Estimates only: a machine-learned model predicted what each named method would give, and no value below is a calculation or measurement. Some random noise has been added.

The ML-predicted HSE06 value of the pair dissociation energy (energy needed to split the neutral pair into isolated neutral defects) for a defect pair in β-Ga2O3 with Mo on the Ga sublattice next to As occupying one Ga site is about 0.3 eV.
Estimated binding energy (neutral pair relative to its separate neutral parts, positive if bound) for SiO2 with Ca at a site normally held by Si sitting right next to As on the O sublattice (ML-predicted HSE06): about 5.5 eV.
Within ML-predicted HSE06, the binding energy for the Co_Al substitutional defect with a single Fe interstitial as its nearest neighbour in wurtzite AlN (remark: all defects neutral) comes to 2.0 eV.
For the complex binding energy (sum of the two neutral formation energies minus that of the neutral pair) for a complex of Mn substituting for Y and a single B interstitial at nearest-neighbour separation in Y2O3, the ML-predicted HSE06 value is about 3.37 eV.
[ML-predicted HSE06] The defect binding energy (pair and separate parts all uncharged, positive means bound) for the nearest-neighbour pair of the Ag_i defect and the Bi_O substitutional defect in SiO2 is 3.94 eV.
The ML-predicted HSE06 prediction for the defect-pair binding energy of As substituting for Al as a nearest neighbour of a single Cl atom replacing O in LaAlO3 (remark: all defects neutral) is -0.01 eV.
Result for an interstitial Cl atom paired with Fe at an interstitial site at nearest-neighbour distance in TiO2 (I41/amd), ML-predicted HSE06 level, neutral-state binding energy: 3.2 eV.
Note that the ML-predicted HSE06 pairwise binding energy for the nearest-neighbour pair of interstitial Au and Ni at an interstitial site in rutile GeO2 (remark: all defects neutral) is 2.2 eV.
Density functional theory with ML-predicted HSE06 puts the complex binding energy (sum of the two neutral formation energies minus that of the neutral pair) for an interstitial Ag atom next to one Sb atom in place of a host As atom in In0.5Ga0.5As, with In and Ga in alternate (001) planes (the real alloy is mostly random) at 0.3 eV.
At the ML-predicted HSE06 level, the binding energy (cost of moving the two defects far apart, all species neutral) for Ni at an interstitial site directly beside an extra H atom between lattice sites in zinc-blende AlAs is 1.77 eV.
Question: For a complex of Mn on the La sublattice and an extra O atom between lattice sites at nearest-neighbour separation in hexagonal La2O3, what is the defect binding energy (pair and separate parts all uncharged, positive means bound) in ML-predicted HSE06? Answer: 1.6 eV.
For the pair dissociation energy (energy needed to split the neutral pair into isolated neutral defects) for the 1NN complex of the Bi_Se substitutional defect with Br on the Se sublattice in WSe2 (P63/mmc), the ML-predicted HSE06 value is 1.0 eV.
Within the ML-predicted HSE06 approximation, the binding energy for a single Ru interstitial next to P occupying one S site in zinc-blende ZnS (remark: all defects neutral) takes the value about 3.6 eV.
For Si substituting for P paired with one C atom in an interstitial position at nearest-neighbour distance in InP, the pairing energy (isolated neutral defects minus neutral pair, positive if bound) at the ML-predicted HSE06 level of theory is 1.6 eV.
With the ML-predicted HSE06 functional, the binding energy (energy released when two neutral defects form a neutral pair) for the vanadium-on-Ca substitution in the first coordination shell of a single Mn atom replacing Ca in CaF2 works out to 1.1 eV.
Turning to Cu on the Mo sublattice directly beside one Zn atom in an interstitial position in MoS2 (P63/mmc), the ML-predicted HSE06 defect-pair binding energy (all species neutral, positive for attraction) amounts to about 1.9 eV.
Modelling a defect pair in zinc-blende AlAs with interstitial vanadium next to Ga at a site normally held by Al with ML-predicted HSE06, one finds that the neutral-pair binding energy is about 0.4 eV.
